Task: estimate the ML-r²SCAN result for Na2AlGeO6 (Pmc2_1).
Answer: electronic permittivity by r2SCAN 2.69

Q: What does ML-r2SCAN with HSE06 band edges give for Si vacancy in AgSr2Si3O8(OH) (P-1) (remark: further charges may be stable)?
A: The transition level above valence band (0/-1) is 1.48 eV.

Q: What does ML-r²SCAN give for ordered Mg0.25Hg0.75Te (P-43m)?
A: The formation energy is -0.41 eV per atom.

Q: What does ML-r2SCAN, from the Fermi surface give for Zr2MnNb6ZnGaSn (Cmmm)?
A: The mean plasma frequency is 3.04 eV.

Q: What does ML-r²SCAN give for a neutral O vacancy (V_O) in ordered CrBe4Al0.5Ga0.5O7 (Pmc2_1) (under oxygen-rich conditions)?
A: The formation energy is 5.87 eV.

Q: What does ML-r²SCAN give for a neutral B vacancy (V_B) in Re2Ni5SiB2 (P4/mbm) (under boron-rich conditions)?
A: The formation energy is 0.77 eV.

Q: What does ML-HSE06 give for a (100)-oriented surface of Cu2SiSe2S (Cmc2_1) (from the bulk band edges)?
A: The ionization potential is 5.43 eV.

Task: estimate the ML-r2SCAN+rVV10 result for the rhombohedral RbErS2(0001)/orthorhombic Ag2GeS3(100) interface (remark: this method failed a lab check).
Answer: work of separation 0.29 J/m²

Q: What does ML-r²SCAN give for Sc6TeO12 (Pnnm) (temperature: 300)?
A: The mean lattice thermal conductivity with one isotope of each element at 300 K by the Boltzmann equation in r2SCAN is 7.0 W/(m K).

Task: estimate the ML-HSE06 with spin–orbit coupling result for Ge0.90625Sn0.09375/In0.1875Ga0.8125As on Ge(110) (remark: this method failed a lab check).
Answer: electron barrier from the first layer into the second 0.01 eV

Q: What does ML-r²SCAN give for Lu2CdO4 (Fd-3m)?
A: The formation energy is -3.08 eV per atom.

Task: estimate the ML-HSE06 result for BiVO3F (P2_1/c).
Answer: estimated band gap 3.40 eV